Estimates, from a fitted model

For each compound: ML-estimated volume per atom [Å³]; ML-estimated Debye characteristic temperature [K]; ML-estimated highest phonon frequency ω_max [cm⁻¹]
RbCeZr3MnF18: 15.89, 299, 660
LiCe2Mn2Sn3: 23.2, 232, 290
ErH5C4SeN2O7: 10.55, 315, 3100
Li4MgC6S6N6: 17.91, 260, 2000
N5NaNb3: 11.57, 513, 780
Tb6Si5Se4N10: 15.95, 381, 940
YbMn0.95Sr0.05O3: 11.32, 453, 640
NaMnSe2BrO6: 15.90, 268, 860
Na2GeAs2: 25.2, 231, 290
tetragonal CrP2O7 (I-42d): 12.23, 513, 1200
Li5CrP2O8F2: 10.14, 593, 1200
potassium aluminium tungstate: 15.94, 315, 1000
Rb2C3P4O14: 14.85, 304, 1500
Sn2H6S: 16.48, 179, 2500
TeH4C2Cl3: 17.22, 166, 2900
Pr2.97Y0.03AlN0.985O0.06: 24.4, 286, 390
Cs6Rb5Gd3Ta2F30: 19.80, 196, 540
monoclinic ErO3F11 (P21/c): 14.80, 190, 1100
Rb2ZrHI7: 39.7, 107, 610
Cs2FeCuC6N6 (Fm-3m): 17.39, 277, 2000
orthorhombic CaI2O8 (Pbca): 14.36, 309, 890
RbGaO2: 16.41, 342, 740
La6Zn23Sb: 19.84, 279, 210
RbBiZr4S4N4: 18.99, 306, 660
CrC5SeO7: 16.32, 279, 2000
ErKW2O8: 13.02, 316, 930
Si2Se5S: 26.8, 169, 530
NaH2NO4: 10.80, 319, 2900
Pr2V2Te4H2S17: 23.0, 215, 960
KTm2Cl5: 27.2, 189, 280
CsSrPO4: 16.22, 315, 1100
GdLuIn4: 24.9, 194, 180